Task: estimate the ML-r2SCAN result for N11Re4Sr4Ti3 (space group F-43m).
Answer: cohesive energy (E_coh) 5.75 eV/atom

Task: estimate the ML-r2SCAN result for ordered Mg0.5Zn0.5Ni (space group P4/mmm).
Answer: cohesive energy (E_coh) 3.33 eV/atom

Q: What does ML-r2SCAN give for Cs4GeSi3 (space group P-43n)?
A: The cohesive energy (E_coh) is 2.77 eV/atom.

Q: What does ML-r2SCAN give for Fe9InLa7Ta2Zn (space group P1)?
A: The cohesive energy (E_coh) is 4.41 eV/atom.

Task: estimate the ML-r2SCAN result for AlH6In2Mg6Sb (space group P-4m2).
Answer: cohesive energy (E_coh) 2.36 eV/atom

Q: What does ML-r2SCAN give for AlLaS4Sr (space group Pnma)?
A: The cohesive energy (E_coh) is 5.09 eV/atom.

Q: What does ML-r2SCAN give for N8ScTi2Y5 (space group P4/mmm)?
A: The cohesive energy (E_coh) is 6.39 eV/atom.

Task: estimate the ML-r2SCAN result for CdSe (space group P42/mmc).
Answer: cohesive energy (E_coh) 2.44 eV/atom

Q: What does ML-r2SCAN give for ZnInGa4 (space group C2/m)?
A: The cohesive energy (E_coh) is 2.42 eV/atom.

Q: What does ML-r2SCAN+rVV10 give for Pd2Se3 (space group Pbcn)?
A: The cohesive energy (E_coh) is 3.68 eV/atom.

Task: estimate the ML-r2SCAN result for AlAuY (space group Pnma).
Answer: cohesive energy (E_coh) 4.65 eV/atom

Task: estimate the ML-r2SCAN result for EuFe7Si9Ti7 (space group P2_1).
Answer: cohesive energy (E_coh) 5.13 eV/atom